ML estimates for materials that may not exist.

| compound | symmetry | functional | DOS at EF with SOC [per eV per atom] |
|---|---|---|---|
| Ni2Ti4K3S6 | I4/mmm | ML-r²SCAN | 0.336 |
| Pt8Cu2Co | C2/m | ML-r²SCAN | 0.84 |
| Sr3Ag3Sb3Te3As2 | P-1 | ML-r2SCAN+rVV10 | 0.090 |
| AlCo9Hf2 | P4/mmm | ML-r²SCAN | 0.71 |